Surrogate-model predictions

## diamond cubic Si (Fd-3m), single Si vacancy adjacent to the Ge-on-Si substitution
ML-HSE06 results
remark: shallow levels aren't counted
transition level for -1/-2 relative to the VBM: 1.04 eV

## bulk 2H-WSe2, substitutional Ni on the W site next to Re occupying one W site
estimated HSE06 results
binding energy (positive if they attract) (Ni_W(-1) + Re_W(+1) → Ni_W–Re_W(0)): 0.41 eV

## sapphire (Al2O3), first-neighbour pair formed by the Ti-on-Al substitution and a single Cr interstitial
surrogate HSE06 results
binding energy (positive if they attract) (Ti_Al(+1) + Cr_i(+2) → Ti_Al–Cr_i(+3)): -0.74 eV

## tetragonal GeO2, nearest-neighbor pair of interstitial Ni and As substituting for O
surrogate HSE06 results
binding energy for As_O(-1) + Ni_i(+1) → As_O–Ni_i(0): 0.98 eV